ML-r2SCAN+rVV10 gives amorphous Al18In17Te65 (remark: a learned potential made the glass) a formation energy relative to the pure elements of -0.30 eV per atom.
ML-r2SCAN+rVV10 gives InSe monolayer contacted by Fe (110) a work of adhesion W_adh for rigid separation of 2.31 J/m².
ML-r2SCAN+rVV10 with HSE06 band edges predicts that hexagonal Si3N4 (11-20) covered by MgB7 (011) has a barrier height for holes going from MgB7 to Si3N4 of 1.81 eV.
ML-r2SCAN+rVV10 gives Ca2AsY [P-6m2] an incompressibility of 31.6 GPa.